ML estimates:

With ML-r²SCAN, we obtain for monoclinic Fe7As4 in C2/m, No. 12 a highest plasma frequency ωp in any direction of 2.56 eV.
With ML-r²SCAN, we obtain for Ba3Y2Nb4Ag4Au2 in Cm a highest plasma frequency ωp in any direction of 2.71 eV.
Calculations on tetragonal SnNi5Zr2 in I4/mmm, No. 139 with ML-r²SCAN yield a highest plasma frequency ωp in any direction of 2.78 eV.
Calculations on monoclinic Cu3Zn3Al2Mg in Pc, No. 7 with ML-r²SCAN yield a highest plasma frequency ωp in any direction of 7.18 eV.
Calculations on TmSc2Sb2P in P-3m1 with ML-r2SCAN+rVV10 yield a highest plasma frequency ωp in any direction of 2.75 eV.
With ML-r²SCAN, we obtain for tetragonal Ni8LuYPr3B14 in P4/mmm, No. 123 a highest plasma frequency ωp in any direction of 3.00 eV.
Calculations on Y3CuAl2 in Cmmm with ML-r²SCAN yield a highest plasma frequency ωp in any direction of 3.40 eV.
With ML-r2SCAN+U, we obtain for Ba2NiIr3O12 in C2/m a highest plasma frequency ωp in any direction of 1.67 eV.
Calculations on Sr3AlTe2O9 in P-3m1 with ML-r²SCAN yield a highest plasma frequency ωp in any direction of 2.43 eV.
With ML-r²SCAN, we obtain for La2IrPdCu in Cmcm a highest plasma frequency ωp in any direction of 3.42 eV.
With ML-r²SCAN, we obtain for hexagonal ruthenium monosilicide in P63/mmc, No. 194 a highest plasma frequency ωp in any direction of 6.58 eV.
Calculations on orthorhombic RhLa7Se5 in Cmcm, No. 63 with ML-r²SCAN yield a highest plasma frequency ωp in any direction of 2.64 eV.
With ML-r²SCAN, we obtain for MoMn7 in I4/mmm a highest plasma frequency ωp in any direction of 3.11 eV.
Calculations on Na17CaCe10Te4Se24 in P2/m with ML-r2SCAN+rVV10 yield a highest plasma frequency ωp in any direction of 0.32 eV.
Calculations on Ba9La6Sc10In2 in Cmcm with ML-r²SCAN yield a highest plasma frequency ωp in any direction of 1.59 eV.
Calculations on tetragonal Zr5Ge2Pd5 in P-4, No. 81 with ML-r²SCAN yield a highest plasma frequency ωp in any direction of 2.45 eV.
With ML-r²SCAN, we obtain for orthorhombic In4CaGa in Imm2, No. 44 a highest plasma frequency ωp in any direction of 6.14 eV.
With ML-r²SCAN, we obtain for orthorhombic Ni5MoTi6 in Immm, No. 71 a highest plasma frequency ωp in any direction of 3.19 eV.
With ML-r²SCAN, we obtain for hexagonal Ga4Ni6Sc in P-6m2, No. 187 a highest plasma frequency ωp in any direction of 3.95 eV.
Calculations on orthorhombic GaPd2 in Pnma, No. 62 with ML-r²SCAN yield a highest plasma frequency ωp in any direction of 5.46 eV.
Calculations on Nb3SiC in Cmcm with ML-r²SCAN yield a highest plasma frequency ωp in any direction of 4.21 eV.
With ML-r²SCAN, we obtain for monoclinic Ir2Bi3Ni7Ta2Ca8 in C2/m, No. 12 a highest plasma frequency ωp in any direction of 2.63 eV.
Calculations on orthorhombic Al2NbTaB2 in Amm2, No. 38 with ML-r²SCAN yield a highest plasma frequency ωp in any direction of 4.82 eV.
With ML-r²SCAN, we obtain for La5ScAu4 in P4/mmm a highest plasma frequency ωp in any direction of 4.05 eV.